Estimates, from a fitted model

Table. ML-estimated band gap [electron-volts].
BHClN, 6.3
LaRu₂PdH₇, 1.6
CsErTe₂, 2.4
PrNdVH₃O₇, 3.4
In₀.₁Ga₀.₉NO₀.₀₅₂, 2.9
C3H5ON0.94B0.06, 3.4
Al0.02Ga3.98Te3, 1.1
KHfCu₀.₉₈Ag₀.₀₂S₃, 1.6